Estimates, from a fitted model

Columns: ML-estimated Young's modulus [GPa]; ML-estimated enthalpy of formation [eV/atom]; ML-estimated thermal conductivity [W/(cm K)]; ML-estimated Debye temperature [kelvin]; ML-estimated hardness [GPa]
Al2NbO8Ta = 244 -3.22 0.023 585 12.4
orthorhombic chromium selenide (CrSe2) (Fddd, No. 70) = 67 -0.62 0.068 250 2.97
MnGeSb = 86 -0.12 0.069 273 3.22
manganese cobalt iron germanide (MnCo0.4Fe1.6Ge) = 212 -0.18 0.058 400 6.8
Mn2.95Ga0.62Si0.38 = 184 -0.21 0.061 421 7.2
Cd-Ga-Ag-Rh compound Cd3Ga9Ag6Rh2 = 93 -0.21 0.26 235 3.74
Sr2EuSbO6 = 164 -2.94 0.031 405 8.7
CsIF4 = 18.3 -2.03 0.0060 142 1.06
titanium copper carbide (Ti0.13Cu0.87C) = 133 0.33 0.14 408 8.9
Yb0.8Sc1.2Si2O7 = 202 -3.52 0.051 576 10.7
Ti0.28Ta0.69V0.03C0.7Si0.3 = 346 -0.71 0.17 480 10.5
Hf2V3C4As = 316 -0.75 0.13 512 12.6
TaHfRuC5NbNi = 373 -0.43 0.13 532 16.2
hexagonal Hf3GeC2 (P63/mmc, No. 194) = 305 -1.01 0.29 445 4.66
K2RbH4S2NO8 = 28.9 -1.53 0.0076 296 0.97
Ti0.26Nb0.74C = 496 -0.81 0.45 826 28.5